Within an ML model of a learned potential, amorphous As64Sr36 oxide is found to have a density of 4.04 g/cm³.
Within ML-DD-RSH-CAM, S-site As in Cu2ZnGeS4 (CZGS) (I-42m, no. 121) (remark: further charges may be stable) is found to have a transition level above valence band (0/-1) of 1.38 eV.
Within ML-DFT (r2SCAN), YAg4Zn3 (Im-3m, no. 229) is found to have an estimated band gap of 0.00 eV.
Within ML-r2SCAN+rVV10, non-crystalline 57Al2O3–29.9Na2O–13.1SiO2 (mol%) (remark: a learned potential made the glass) is found to have a formation energy of -2.96 eV/atom.
Ba2Nb2O5N (P4/mmm, no. 123) was studied in ML-DFT (r2SCAN), where its bulk modulus equals 185 GPa.
amorphous N50Bi50 oxide was studied in ML-r2SCAN+rVV10 (remark: a learned potential made the glass), where its density equals 6.50 g/cm³.
Rb2MgH4 (I4/mmm, no. 139) was studied in ML-hybrid DFT (HSE06), where its electronic permittivity equals 3.01.
a (001)-oriented ScAlTiO5 surface (P4/nmm, no. 129) (from the bulk band edges) was studied in ML-DFT (r2SCAN), where its ionization potential equals 7.10 eV.
non-crystalline 76HfO2–16ZnO–8SrO (mol%) was studied in ML-r2SCAN+rVV10 (remark: a learned potential made the glass), where its Young's modulus equals 131 GPa.
non-crystalline Si0.53Al0.47O0.74N0.683 was studied in ML-DFT (r2SCAN) (remark: a learned potential made the glass), where its static dielectric constant equals 8.1.
Within an ML model of the study of a defect (r2SCAN, against HSE06's band edges), interstitial H in PdSiS3 (Pbam, no. 55) (remark: further charges may be stable) is found to have a defect's formation energy in mid-gap, under the growth that favours it of 1.22 eV.
Y3Ni19N10 (P21, no. 4) was studied in ML-DFT (r2SCAN), where its plasma frequency equals 1.34 eV.